Crystal & Space group & Functional & Hole mass [m_e] \\
\hline
LiCuCdGeS$_4$ & I-4 & ML-r²SCAN+rVV10 & 1.39 \\
C$_{10}$H$_8$N$_2$O$_5$ & Ima2 & ML-r²SCAN+rVV10 & 6.9 \\
Al$_2$TiBr$_8$ & C2/c & ML-r²SCAN+U+rVV10 & 23.9 \\
LiPTeO6 & P-1 & ML-r2SCAN meta-GGA & 5.4 \\
Na$_4$MgSi$_2$O$_6$ & C2 & ML-r2SCAN meta-GGA & 2.90 \\
Ho$_4$H$_{10}$Pb$_2$Se$_{11}$N$_4$O$_9$ & P-1 & ML-r²SCAN+rVV10 & 2.81 \\
C16H14Cl2NaN4S2 & P21/c & ML-r²SCAN+rVV10 & 9.4 \\
KTlBa5Nb8O26 & C2/m & ML-r2SCAN meta-GGA & 2.48 \\
C$_{12}$H$_8$N$_4$NiO$_2$ & P2$_1$/c & ML-r²SCAN+rVV10 & 4.7 \\
Zr3Ni4Bi2Sb2 & I-42m & ML-r2SCAN meta-GGA & 0.75 \\
K2CoSe2 & Ibam & ML-r²SCAN+rVV10 & 4.5 \\
Rb$_2$As$_3$ & Fmmm & ML-r²SCAN+rVV10 & 0.65 \\
Lu(OLi)2Cl & P21/m & ML-r²SCAN+rVV10 & 2.30 \\
Na$_2$CuScF$_7$ & Pnma & ML-r2SCAN meta-GGA & 22.6 \\
BaNb$_2$O$_6$ & Pmma & ML-r2SCAN meta-GGA & 2.51 \\
Tl$_3$Ba$_2$NpS$_6$ & C2/m & ML-r²SCAN+rVV10 & 1.51 \\
Nd$_2$GaFeO$_6$ & C2/m & ML-r2SCAN meta-GGA & 1.83 \\
La$_2$Hf$_3$Te$_9$ & C2/m & ML-r2SCAN meta-GGA & 0.47 \\
NiCrF$_5$ & P-1 & ML-r²SCAN+U & 11.8 \\
Ag$_{12}$Mo$_4$O$_{17}$ & R-3m & ML-r²SCAN+U & 2.77 \\
YAg$_3$Sc$_2$Te$_6$ & C2/m & ML-r²SCAN+rVV10 & 0.283 \\
AgNaHfCl$_6$ & Cc & ML-r²SCAN+rVV10 & 4.5 \\
PdGeS3 & Pnnm & ML-r2SCAN meta-GGA & 1.36 \\
C8H6F3N5O2 & P-1 & ML-r²SCAN+rVV10 & 8.4 \\